Machine-learning estimates, not calculations

1. V<sub>3</sub>B<sub>2</sub>(201) [P4/mbm]/LiF(100) [Fm-3m] interface: estimated r2SCAN+rVV10 (remark: this method failed a lab check: work of separation) work of separation (WoS) 0.59 J m⁻²